Output of a DFT surrogate for real and hypothetical materials:

ML-DFT (r2SCAN) run on Cs2LiAsO4 (space group Cmc21), absolute temperature 300 K finished: heat-capacity-weighted relative anharmonic linewidth (% of phonon frequency) = 4.60
ML-DFT (r2SCAN) run on Na2La6Tl3Ag5Bi4S20 (space group R3m), at 300 K finished: heat-capacity-weighted relative anharmonic linewidth (% of phonon frequency) = 6.69
ML-DFT (r2SCAN) run on KOsBeH7 (space group P63mc), at 300 K finished: heat-capacity-weighted relative anharmonic linewidth (% of phonon frequency) = 5.86
ML-r2SCAN+rVV10 run on SrCaCdAs2 (space group Cmc21), absolute temperature 300 K finished: heat-capacity-weighted relative anharmonic linewidth (% of phonon frequency) = 1.73